# Machine-learning estimates for known or invented materials (not simulated directly)

| formula | symmetry | functional | shear sound velocity [km/s] |
|---|---|---|---|
| Yb3Ir2 | P42/mnm | ML-r2SCAN | 1.58 |
| Cr2Ir3Ge (chromium iridium germanide) | P42/mnm | ML-r2SCAN | 2.91 |
| Tl9CeS6 (thallium cerium sulfide) | I4/m | ML-r²SCAN+rVV10 | 1.28 |
| BaCaNiF6 (barium calcium nickel fluoride) | P-31c | ML-r²SCAN+U | 2.28 |